Predictions of a model fitted to DFT for real and hypothetical materials (not simulated directly):

We ran an ML model of a dielectric-dependent hybrid + spin-orbit coupling on KTaO3/SrTi0.25Sn0.75O3 grown on GdScO3(001) (remark: this method failed a lab check) and found that its band offset VBM(first layer) − VBM(second layer) is 0.22 eV.
When glassy Zr58Ge27S8Si7 is calculated with ML-DFT-r2SCAN (remark: a learned potential made the glass), the εs is 18.3.
We ran ML-DFT-PBEsol on Co4Hf5Sc5(10-12) surface (P-3m1, No. 164) and found that its surface energy per unit area is 1.64 J/m².
We ran ML-DFT-r2SCAN on ZnLiB3S6 (Cc, No. 9) and found that its electron effective mass is 1.52 m_e.